Estimated by a model fitted to DFT

formula & space group & system & method & remark & result \\
\hline
molybdenite (MoS2) & P63/mmc & 1NN complex of P at a site normally held by S with Se at a site normally held by S & ML-estimated HSE06 & - & binding energy (positive if they attract) (P_S(-1) + Se_S(0) → P_S–Se_S(-1)) -0.04 eV \\
4H-SiC & - & La on C's site next to Si on C's site & estimated HSE06 & shallow levels aren't counted & transition level above valence band (+3/+2) 0.53 eV \\
zinc-blende GaP & - & Y on Ga moving with a neighbouring V_Ga [-3] & surrogate HSE06 & - & diffusion barrier 2.34 eV \\
monoclinic HfO2 & P21/c & 1NN complex of Cu at an interstitial site with the O vacancy & surrogate HSE06 & shallow levels aren't counted & 0/-1 level relative to the VBM 4.93 eV \\
wurtzite AlN & - & Br substituting for N adjacent to substitutional Ge on the Al site & ML-HSE06 & shallow levels aren't counted & distance of the +3/+1 level below the conduction band 2.65 eV \\
crystalline InGaZnO4, with Ga and Zn ordered in rows & - & 1NN complex of the B-on-Ga substitution with Y occupying one Zn site & surrogate HSE06 & - & binding energy of the +1 complex 0.33 eV \\
rutile SnO2 & - & nearest-neighbor pair of germanium in place of one tin atom and a F_O substitution & estimated HSE06 & - & neutral binding energy 0.16 eV \\
α-quartz SiO2 & - & niobium replacing a silicon atom next to a fluorine interstitial & estimated HSE06 & shallow levels aren't counted & E(0/-1) − E_VBM 5.81 eV \\